According to ML-r2SCAN meta-GGA, amorphous Ti0.51Cu0.49 alloy (remark: a learned potential made the glass; the modulus is about 15% above a fully relaxed glass's) has a Young's modulus of 95 GPa.
At the ML-r2SCAN meta-GGA level, AuPdSbS3 (P212121, no. 19) shows a bulk modulus of 29.6 GPa.
According to ML-HSE06+SOC, ZnSTe (93.75% Te)/In0.1875Al0.625Ga0.1875As0.25Sb0.75 on a (001) GaSb substrate (remark: this method failed a lab check) has an electron barrier from the first layer into the second of -0.18 eV.
According to ML-r2SCAN meta-GGA, a-Se0.49Ge0.27As0.17S0.07 (remark: a learned potential made the glass) has a static dielectric constant of 10.4.